Machine-learning estimates, not calculations

the TiW(100) [bcc (100)]/InP(110) interface was studied in ML-r2SCAN+rVV10 (remark: this method failed a lab check: work of separation), where its W_sep equals 3.3 J/m². the Ta2Se3(10-1)/PdCu3(100) interface was studied in ML-r2SCAN+rVV10, where its W_sep equals 1.4 J/m².